Estimates, from a fitted model

Columns: ML-estimated index of refraction; ML-estimated Young's modulus [GPa]
Ag2SnTe3 2.65, 32.2
H8SeCl6O2 (Fm-3m, No. 225) 1.66, 13.0
CsBaF3 1.46, 42.0
NaCOF 1.39, 30.3
Cs0.04Rb1.96TeCl6 1.89, 19.0
Hf0.99SrPt0.01O3 2.02, 234
HgI0.7O0.3 2.66, 24.1
Cs2TeF6 1.48, 19.7
Sc2Ti4O11 (C2/c, No. 15) 2.31, 217
IF3 (Cmc21, No. 36) 1.69, 22.6
N2H8WO4 1.66, 27.8
SrAg2Hg2S4 2.75, 47.6
Er2La5F21 1.56, 107
Rb2TiF6 (P-3m1, No. 164) 1.47, 37.1
S0.29Te0.71 4.29, 36.5
CdPb1.84Sr0.16F6 1.72, 61
EuGe2As2 3.96, 82
BaCl2(H2S)2 1.78, 22.2
Pb0.76Cd0.24F2 1.74, 62
KNi3Br7 1.98, 23.4
Ba0.872C1.98Ca0.983O6Si0.02Sr0.147 1.66, 72
Ga0.2B0.8 3.02, 281
K0.11H0.15Mn0.9Co0.1O2.05 2.39, 116
Rb0.6Cs0.4K0.89Cl3 1.57, 13.8